At the ML-r2SCAN+rVV10 level, C2/m Ga2O3(100)/Cmce Ba2PdF6(100) (remark: this method failed a lab check) shows an ideal work of separation of 0.68 J/m².
According to ML-r2SCAN+rVV10, R-3m Sb(0001)/P-31m CaSb2O6(10-12) (remark: this method failed a lab check) has an ideal work of separation of 0.47 J/m².
According to ML-r2SCAN+rVV10, Cmcm LaRh(010) on Pm-3m Ti3InN(111) (remark: this method failed a lab check) has an ideal work of separation of 2.50 J/m².
According to ML-r2SCAN+rVV10, P4/nmm NdOBr(001)/P21/c Pb2O3(100) (remark: this method failed a lab check) has an ideal work of separation of 0.26 J/m².
According to ML-r2SCAN+rVV10, I4/mcm W5Si3(110)/Fm-3m MgO(100) (remark: this method failed a lab check) has an ideal work of separation of 1.08 J/m².
According to ML-r2SCAN+rVV10, Pnma LaGaO3(100)/P4/mmm MnGa(001) (remark: this method failed a lab check) has an ideal work of separation of 2.20 J/m².
At the ML-r2SCAN+rVV10 level, P-3m1 Mg3Nb6O11(0001) on F-43m AlSb(110) (remark: this method failed a lab check) shows an ideal work of separation of 1.13 J/m².
According to ML-r2SCAN+rVV10, Fd-3m Bi2Ir2O7(111)/Fd-3m ZnGa2O4(110) (remark: this method failed a lab check) has an ideal work of separation of 1.72 J/m².
According to ML-r2SCAN+rVV10, P6/mmm HfB2(10-11) on Pm-3n Nb3Au(110) (remark: this method failed a lab check) has an ideal work of separation of 4.42 J/m².
According to ML-r2SCAN+rVV10, P213 FeSi(110)/F-43m SiC(110) (remark: this method failed a lab check) has an ideal work of separation of 3.42 J/m².
At the ML-r2SCAN+rVV10 level, P63/mmc Tl(10-10) on Pm-3m SrTiO3(100) (remark: this method failed a lab check) shows an ideal work of separation of 0.61 J/m².
At the ML-r2SCAN+rVV10 level, I41md TaAs(103)/Pnma CsPbBr3(010) (remark: this method failed a lab check) shows an ideal work of separation of 0.53 J/m².